ML-r2SCAN meta-GGA gives V$_{3}$Ni$_{6}$Al (P2$_{1}$/m) an enthalpy of formation of -0.27 eV atom⁻¹.

ML-r2SCAN meta-GGA gives an isolated In impurity in fcc platinum an impurity solution energy relative to its pure element of -1.69 eV.

ML-r2SCAN+rVV10 gives the (110) surface of Sr2MnGeO6 (Fm-3m) an ionization potential of 6.49 eV.

ML-r2SCAN meta-GGA predicts that LiAcMo$_{2}$O$_{8}$ (P-1) has a shear elastic modulus of 26.6 GPa.